Estimated by a model fitted to DFT

| compound | theory | remark | work of separation [J/m²] |
|---|---|---|---|
| Fd-3m ZrW2(100) on P-3m1 SrMg2As2(0001) | ML-predicted r2SCAN+rVV10 | this method failed a lab check: work of separation | 2.46 |
| Ta₂Ni(101) grown on CaCrO₄(101) | ML-predicted r2SCAN+rVV10 | this method failed a lab check: work of separation | 3.04 |
| Pm-3m UO3(100) on I-4 ZnAl2Te4(100) | ML-predicted r2SCAN+rVV10 | - | 0.73 |
| W(110) on LaGaO3(100) (orthorhombic perovskite structure) | ML-predicted r2SCAN+rVV10 | this method failed a lab check: a work of adhesion's change between two substrates | 2.39 |
| NbB(010) grown on Ta₆S(100) | ML-predicted r2SCAN+rVV10 | - | 4.1 |
| bcc W(100) grown on BaSe(100) | ML-predicted r2SCAN+rVV10 | this method failed a lab check: work of separation | 1.34 |
| RuAl₂(001) grown on InSb(111)A | ML-predicted r2SCAN+rVV10 | - | 1.61 |
| P6422 TaSi2(0001) on P-4m2 InGaP2(100) [zincblende (110)] | ML-predicted r2SCAN+rVV10 | this method failed a lab check: work of separation | 1.64 |